compound	method	remark	static dielectric constant ε_0
melt-quenched amorphous Ge₁₃Se₅₂Te₃₅	ML-r²SCAN	a learned potential made the glass	16.5
melt-quenched amorphous Si₄₆C₂₈N₂₆ (ρ = 2.359 g/cm³)	ML-r²SCAN	a learned potential made the glass	9.4
melt-quenched amorphous 80.5SnO₂–8P₂O₅–6.9Nb₂O₅–4.6ZnO (mol%)	ML-r²SCAN	a learned potential made the glass	13.6
amorphous Sr74Sb19Ca7 oxide	ML-r²SCAN	a learned potential made the glass	13.4
melt-quenched amorphous Si₀.₆₁B₀.₃₉O₀.₃₁₄N₀.₉₉₄	ML-r²SCAN	a learned potential made the glass	6.64
melt-quenched amorphous 43.3TiO₂–39.8SiO₂–17Sc₂O₃ (mol%)	ML-r²SCAN	a learned potential made the glass	13.7
melt-quenched amorphous 23.5Nb₂O₅–40.7TiO₂–35.8ZrO₂ (mol%)	ML-r²SCAN	a learned potential made the glass	25.6
melt-quenched amorphous Hf₀.₅₄K₀.₃₃Ba₀.₁₃O₀.₆₁₇N₀.₅₀₅	ML-r²SCAN	a learned potential made the glass	15.5
melt-quenched amorphous Y₃₈Se₆₂	ML-r²SCAN	a learned potential made the glass	18.8
melt-quenched amorphous 38TiO₂–27BaO–17SiO₂–18ZrO₂ (mol%)	ML-r²SCAN	a learned potential made the glass	16.0
amorphous Zr89Sc11 oxide	ML-r²SCAN	a learned potential made the glass	23.9
melt-quenched amorphous Si₀.₅₅P₀.₃₃B₀.₁₂O₁.₅₈₄N₀.₃₄₈	ML-r²SCAN	a learned potential made the glass	4.53
melt-quenched amorphous 69ZnO–19SiO₂–12SnO₂ (mol%)	ML-r²SCAN	a learned potential made the glass	11.2
melt-quenched amorphous Ga₂₉As₇Se₆₄	ML-r²SCAN	a learned potential made the glass	11.6
amorphous Zr46Si28Al26 oxide	ML-r²SCAN	a learned potential made the glass	12.5
melt-quenched amorphous 37.7SnO₂–14.3Ga₂O₃–25.1GeO₂–22.9ZrO₂ (mol%)	ML-r²SCAN	a learned potential made the glass	13.6
melt-quenched amorphous 75HfO₂–15Y₂O₃–10Al₂O₃ (mol%)	ML-r²SCAN	a learned potential made the glass	17.7
melt-quenched amorphous Si₀.₇₇B₀.₂₃O₁.₆₉₄N₀.₁₂₇	ML-r²SCAN	a learned potential made the glass	3.86
amorphous Si96La4 oxide	ML-r²SCAN	a learned potential made the glass	4.29
amorphous Si63B37 oxynitride with 25% N	ML-r²SCAN	a learned potential made the glass	4.39
melt-quenched amorphous 61.3K₂O–38.7ZrO₂ (mol%)	ML-r²SCAN	a learned potential made the glass	11.2
melt-quenched amorphous 78.8BaO–21.2Ta₂O₅ (mol%)	ML-r²SCAN	a learned potential made the glass	14.5
amorphous Ti47Y28W25 oxide	ML-r²SCAN	a learned potential made the glass	20.5
melt-quenched amorphous Si₀.₉Mg₀.₁O₀.₄₅₄N₀.₉₆₄	ML-r²SCAN	a learned potential made the glass	7.8
amorphous Hf58Mo34Si8 oxide	ML-r²SCAN	a learned potential made the glass	14.7
melt-quenched amorphous 87ZrO₂–13Al₂O₃ (mol%)	ML-r²SCAN	a learned potential made the glass	20.6
melt-quenched amorphous 64SiO₂–26TeO₂–10GeO₂ (mol%)	ML-r²SCAN	a learned potential made the glass	6.54
melt-quenched amorphous H₅₂Si₂₅C₂₃ (ρ = 2.255 g/cm³)	ML-r²SCAN	a learned potential made the glass	7.15
melt-quenched amorphous Te₄₈S₃₄Ta₁₈	ML-r²SCAN	a learned potential made the glass	23.0
amorphous Hf71Zr15Ta14 oxide	ML-r²SCAN	a learned potential made the glass	20.1
amorphous Hf oxynitride with 64% N	ML-r²SCAN	a learned potential made the glass	26.0
amorphous Si81Zr11B8 oxynitride with 37% N	ML-r²SCAN	a learned potential made the glass	6.63